# Surrogate-model predictions for real and hypothetical materials (not simulated directly)

## Cu2SeSO8 (Pmm2), at 300 K
ML-r2SCAN+U results
four-phonon percentage of the total scattering rate of heat-carrying phonons: 26.1

## SnRhTh (#216), at a temperature of 300 K
ML-r2SCAN+rVV10 results
four-phonon percentage of the total scattering rate of heat-carrying phonons: 8.4

## MgGa2SO4F6 (P21/m), at 300 K
ML-r2SCAN results
four-phonon percentage of the total scattering rate of heat-carrying phonons: 16.3

## ordered Sn0.25Ge0.5Si0.25 (#122), at a temperature of 300 K
ML-r2SCAN results
four-phonon percentage of the total scattering rate of heat-carrying phonons: 8.8

## BiHg2O6As (#62), at a temperature of 300 K
ML-r2SCAN results
four-phonon percentage of the total scattering rate of heat-carrying phonons: 20.1

## MnHoPS (#62), at a temperature of 300 K
ML-r2SCAN results
four-phonon percentage of the total scattering rate of heat-carrying phonons: 5.71

## ZnAl2Te4 (P-1), at 300 K
ML-r2SCAN+rVV10 results
four-phonon percentage of the total scattering rate of heat-carrying phonons: 8.4

## Ca2SnO3 (Ama2), at 300 K
ML-r2SCAN+rVV10 results
four-phonon percentage of the total scattering rate of heat-carrying phonons: 7.0

## Si4Bi4Se14S (R32), at 300 K
ML-r2SCAN+rVV10 results
four-phonon percentage of the total scattering rate of heat-carrying phonons: 11.6

## AlSP3 (#62), at a temperature of 300 K
ML-r2SCAN results
four-phonon percentage of the total scattering rate of heat-carrying phonons: 4.24

## VMn2ScO7 (#43), at a temperature of 300 K
ML-r2SCAN+U results
four-phonon percentage of the total scattering rate of heat-carrying phonons: 11.7

## Ti4Hf2Sr3Ba3N12 (#19), at a temperature of 300 K
ML-r2SCAN results
four-phonon percentage of the total scattering rate of heat-carrying phonons: 7.4

## Cu2HgGePdS3 (#8), at a temperature of 300 K
ML-r2SCAN results
four-phonon percentage of the total scattering rate of heat-carrying phonons: 24.6

## Th8SnSb7Ir8 (#216), at a temperature of 300 K
ML-r2SCAN+rVV10 results
four-phonon percentage of the total scattering rate of heat-carrying phonons: 6.5

## NiSeO4 (#156), at a temperature of 300 K
ML-r2SCAN+U results
four-phonon percentage of the total scattering rate of heat-carrying phonons: 8.8

## Pt2HfRb2S8 (#160), at a temperature of 300 K
ML-r2SCAN+rVV10 results
four-phonon percentage of the total scattering rate of heat-carrying phonons: 13.4